Machine-learning estimates, not calculations

At the surrogate r²SCAN+rVV10 level, GeTe(110) [Fm-3m] with a CoSi(100) [P213] overlayer (remark: this method failed a lab check: work of separation) shows an interfacial work of separation of 1.58 J/m^2.
At the surrogate r²SCAN+rVV10 level, Sb2Te(0001) [P-3m1] with a Ta2Ni(211) [I4/mcm] overlayer shows an interfacial work of separation of 2.31 J/m^2.
According to surrogate r²SCAN+rVV10, Ag3PS4(100) [Pmn21] with a NbN(100) [Fm-3m] overlayer (remark: this method failed a lab check: work of separation) has an interfacial work of separation of 1 J/m^2.
At the surrogate r²SCAN+rVV10 level, Ta4N5(100) [I4/m] with a ScSi(111) [Cmcm] overlayer shows an interfacial work of separation of 2.32 J/m^2.
At the surrogate r²SCAN+rVV10 level, BeTe(110) [F-43m] with a CsPbBr3(110) [Pm-3m] overlayer shows an interfacial work of separation of 0.41 J/m^2.
According to surrogate r²SCAN+rVV10, Pt2Ge(11-21) [P-62m] with a TiAl(101) [P4/mmm] overlayer has an interfacial work of separation of 3.99 J/m^2.
At the surrogate r²SCAN+rVV10 level, VTc(110) [Pm-3m] with a LaRh2(110) [Fd-3m] overlayer shows an interfacial work of separation of 4.37 J/m^2.
According to surrogate r²SCAN+rVV10, Pmn21 Ag3PS4(010) on I41/a CaZnF4(112) has an interfacial work of separation of 0.57 J/m^2.
According to surrogate r²SCAN+rVV10, GaSe(0001) [P63/mmc] with a BaAgP(10-10) [P63/mmc] overlayer has an interfacial work of separation of 0.33 J/m^2.
According to surrogate r²SCAN+rVV10, Ni(001)/CaWO4(001) (scheelite structure) (remark: this method failed a lab check: a work of adhesion's change between two substrates) has an interfacial work of separation of 1.18 J/m^2.
At the surrogate r²SCAN+rVV10 level, Ti6O(10-10) [P-31c] with a Pt3Te4(0001) [R-3m] overlayer shows an interfacial work of separation of 2.67 J/m^2.
At the surrogate r²SCAN+rVV10 level, FePt(001) [P4/mmm] with a ZrN(100) [Fm-3m] overlayer shows an interfacial work of separation of 2.61 J/m^2.
According to surrogate r²SCAN+rVV10, Au(111) on Ta-ended Ta2AlC(0001) (211 MAX structure) (remark: this method has passed no lab check, and failed one on pairs that react) has an interfacial work of separation of 3.98 J/m^2.
At the surrogate r²SCAN+rVV10 level, Pmmn Cu3Ge(100) on Pnma NiSi(001) shows an interfacial work of separation of 2.52 J/m^2.
According to surrogate r²SCAN+rVV10, Cu2O(111) [Pn-3m] with a RuP2(010) [Pnnm] overlayer has an interfacial work of separation of 1.98 J/m^2.
At the surrogate r²SCAN+rVV10 level, Ba2ZrS4(101) [I4/mmm] with a Rh(100) [Fm-3m] overlayer (remark: this method failed a lab check: work of separation) shows an interfacial work of separation of 1.9 J/m^2.
According to surrogate r²SCAN+rVV10, Gd2BiO2(101) [I4/mmm] with a Ti2N(110) [P42/mnm] overlayer has an interfacial work of separation of 3.06 J/m^2.
At the surrogate r²SCAN+rVV10 level, BeTe(110) [F-43m] with a CaAg(010) [Cmcm] overlayer (remark: this method failed a lab check: work of separation) shows an interfacial work of separation of 0.61 J/m^2.
At the surrogate r²SCAN+rVV10 level, TiN(001)/Ti-terminated Ti2SC(0001) (211 MAX structure) (remark: this method has passed no lab check, and failed one on pairs that react) shows an interfacial work of separation of 2.83 J/m^2.
At the surrogate r²SCAN+rVV10 level, SnO2(100) [P42/mnm] with a LaOBr(001) [P4/nmm] overlayer shows an interfacial work of separation of 0.26 J/m^2.
At the surrogate r²SCAN+rVV10 level, Ba3MgNb2O9(01-11) [P-3m1] with an AuBr(001) [P42/ncm] overlayer shows an interfacial work of separation of 0.45 J/m^2.
At the surrogate r²SCAN+rVV10 level, CuSbS2(001) [Pnma] with a SrSn2As2(0001) [R-3m] overlayer (remark: this method failed a lab check: work of separation) shows an interfacial work of separation of 0.5 J/m^2.
According to surrogate r²SCAN+rVV10, Ibam V6Si5(010) on P63/mmc Hf(10-11) has an interfacial work of separation of 4.32 J/m^2.
According to surrogate r²SCAN+rVV10, P21/m PbTi3O7(100) on Fd-3m Si(110) has an interfacial work of separation of 1.54 J/m^2.